formula; symmetry; case; functional; remark; result
Hf(0001) in contact with GeO2(110) (rutile structure); -; -; ML-r²SCAN+rVV10 with HSE06 band edges; -; electron barrier 0.35 eV
Al2 In3 Pd3 Sr4; #123; (101) slab; ML-RPBE; -; adsorption energy of N by RPBE -0.44 eV
Ba11 Cs3 Ge2 Si12; #164; -; ML-r2SCAN; -; estimated band gap 0.00 eV
KSbO3/Ba0.5Pb0.5Hf0.25Ge0.75O3 interface, pseudomorphic on SrZrO3(001); -; -; an ML model of a dielectric-dependent hybrid+SOC; this method failed a lab check; electron barrier from the first layer into the second 2.39 eV
Dy1 Ga1 Se2 Si2; #166; -; ML-HSE06; 4f levels left out; estimated band gap 1.01 eV
NaSbO3/Ba0.5Sr0.5TiO3 interface, pseudomorphic on BaSn0.25Ti0.75O3(001); -; -; an ML model of a dielectric-dependent hybrid+SOC; this method failed a lab check; electron barrier from the first layer into the second 1.33 eV
As1 S4 Sc3; #2; -; ML-r²SCAN and PBEsol+U; -; static dielectric constant 24.3
Sc2Pd4ZnAl; P-3m1; -; ML-r2SCAN; -; bulk modulus 129 GPa
Ge1 Ni4 P3 Sr2; #99; (112) slab; ML-r2SCAN; -; adsorption energy of S by r2SCAN -1.65 eV
B12 Li5 Si2; #38; -; ML-r2SCAN; -; shear modulus 86 GPa
TiSiNi3Ir3; P4/mmm; (111) surface; ML-BEEF-vdW, on RPBE's structures; -; adsorption energy of H by BEEF-vdW -0.66 eV
Mo2 O5 Sn1; #47; (010) slab; ML-PBEsol; -; work function 4.36 eV
Ca1 Mg7 O8; #156; (11-20) slab, from the bulk band edges; ML-HSE06; -; ionization potential 5.87 eV
NdOBr(001)/cubic CdS(110) stack; -; -; ML-r²SCAN+rVV10 with HSE06 band edges; 4f levels left out; valence offset (film less substrate) -1.16 eV
Rh24 Ta11 Tc1; #5; -; ML-r2SCAN; -; formation energy -0.58 eV/atom
Be2 Ge1 Mg1; #131; (102) slab; ML-r2SCAN; -; work function 3.90 eV